Surrogate-model predictions

crystal & symmetry & case & functional & remark & result \\
\hline
zinc-blende GaAs & - & Si_Ga-Te_As pair & ML-predicted HSE06 & shallow levels aren't counted & transition level above valence band (+2/0) 1.22 eV \\
Hf0.5Zr0.5O2 in hafnia's polar orthorhombic form, with Hf and Zr in alternate (001) planes & - & complex of Lu in place of one Hf atom and Na on the Hf site & ML-estimated HSE06 & shallow levels aren't counted & transition level above valence band (+1/0) 0.6 eV \\
HfO2 & Pca21 & Cu interstitial and interstitial Fe side by side & surrogate HSE06 & shallow levels aren't counted & transition level above valence band (+2/+1) 3.34 eV \\
monoclinic ZrO2 & P21/c & Ba on Zr's site next to N on O's site & estimated HSE06 & shallow levels aren't counted & transition level above valence band (+2/0) 2.04 eV \\